Formula	Method	Density (d) [g/cc]
amorphous Al2O3-MgO-SiO2 (31.6 mol% Al2O3 and 11.8 mol% SiO2, balance MgO)	an ML model of a learned potential	2.8
amorphous SrO-SiO2-Y2O3 (35.6 mol% SiO2 and 11.1 mol% Y2O3, balance SrO)	an ML model of a learned potential	4.1
amorphous S21Si6Te73	an ML model of a learned potential	5.0
amorphous S46As32Ge22	an ML model of a learned potential	3.3
amorphous Y2O3-doped SiO2 (6.4 mol% Y2O3)	an ML model of a learned potential	2.5
amorphous As66Mg14Al10La10 oxide	an ML model of a learned potential	3.8
amorphous Si55Mg45 oxynitride with 12% N	an ML model of a learned potential	2.7
amorphous S58As27Sb15	an ML model of a learned potential	3.4
amorphous Sb8Si7Se74S11	an ML model of a learned potential	3.9
amorphous Sb77Y11Ta12 oxide	an ML model of a learned potential	4.8
amorphous Si25Te23Se23Ge20Sb9	an ML model of a learned potential	4.4
amorphous SrO-SiO2-TiO2 (37 mol% SiO2 and 10 mol% TiO2, balance SrO)	an ML model of a learned potential	3.8
amorphous MgO-SiO2-Y2O3 (39.5 mol% SiO2 and 16.3 mol% Y2O3, balance MgO)	an ML model of a learned potential	3.6
amorphous As28Si17Te8S47	an ML model of a learned potential	2.8
amorphous S74Te26	an ML model of a learned potential	3.3
amorphous Te42As31Se16Si11	an ML model of a learned potential	4.7
amorphous Si84Al16 oxide	an ML model of a learned potential	2.2
amorphous Ge49Se39As12	an ML model of a learned potential	4.7
amorphous Sc2O3-doped GeO2 (8.1 mol% Sc2O3)	an ML model of a learned potential	3.3
amorphous Sb96Sc4 oxynitride with 27% N	an ML model of a learned potential	5.1
amorphous Si32Sb29Se31Te8	an ML model of a learned potential	4.3
amorphous Si0.63Al0.37O1.66N0.11	an ML model of a learned potential	2.4
amorphous Ga46As33Se21	an ML model of a learned potential	4.7
amorphous La59Si41 oxynitride with 35% N	an ML model of a learned potential	5.2
amorphous Ta0.2Se0.8	an ML model of a learned potential	4.8
amorphous Ge35Se28Te21Sb16	an ML model of a learned potential	5.2
amorphous Te51S28As12Y9	an ML model of a learned potential	4.8
amorphous Mg0.46Si0.3Ta0.24O1.05N0.41	an ML model of a learned potential	4.6
amorphous SiO2-Y2O3-Ta2O5 (30.8 mol% Y2O3 and 6.2 mol% Ta2O5, balance SiO2)	an ML model of a learned potential	4.2
amorphous S43As27Ge13Se9Sb8	an ML model of a learned potential	3.5
amorphous Al2O3-SiO2-Y2O3 (35.8 mol% Al2O3 and 10.2 mol% Y2O3, balance SiO2)	an ML model of a learned potential	3.0
amorphous S43As42Sb15	an ML model of a learned potential	3.8